According to ML-r²SCAN+rVV10, ZnInSbSiSe3 (space group P1) has a G-modulus of 22 GPa.

According to ML-r²SCAN+rVV10 with HSE06 band edges, trigonal TiS2(0001) on top of monoclinic PbTi3O7(100) has a band offset VBM(TiS2) − VBM(PbTi3O7) of 0.2 eV.

At the ML-DFT-HSE06 level, Mn on Ga's site in GaAlN2 (space group P3m1) (remark: further charges may be stable) shows an acceptor ionization energy (0/1-) of 2.1 eV.

According to ML-r²SCAN with HSE06 band edges, H vacancy in Mg2NH (space group I41/amd) (remark: further charges may be stable) has an acceptor ionization energy (0/1-) of 2.9 eV.

At the ML-DFT-r2SCAN level, the (170) facet of Tc3C2 (space group Cmcm) shows an E_vac − E_F of 4.7 eV.

At the ML-DFT-r2SCAN level, YCe2AcN4 (space group P2/m) shows a predicted bandgap energy of 0.0 eV.

According to ML-r²SCAN with HSE06 band edges, Be_Al in ordered Al0.75Ga0.25P (space group P-43m) (in the growth that favours it most) (remark: further charges may be stable) has an energy of defect formation with the Fermi level at the gap centre of 0.4 eV.

According to ML-DFT-HSE06, H_i in Sr3SiSe (space group Imma) (remark: further charges may be stable) has an E(1+/0) - E_VBM of 0.6 eV.

According to ML-DFT-HSE06, CrSnMo3AsO14 (space group Cm) has a predicted bandgap energy of 3.3 eV.

According to ML-r²SCAN+rVV10, amorphous Sb39Te45S16 (remark: a learned potential made the glass) has an E of 20 GPa.

At the ML model of the study of adsorption in HSE06+D4 (starting from r²SCAN's structures) level, the (211) facet of Sc3Ru4In (space group Im-3m) shows an adsorption energy E_ads of CO calculated using HSE06 with the D4 dispersion correction of -3.3 eV.

According to ML-r²SCAN+rVV10, rhombohedral Ba2PCl(10-14) with a rhombohedral KSmS2(10-14) overlayer (remark: this method failed a lab check) has a work of separation W_sep of 0.8 J/m².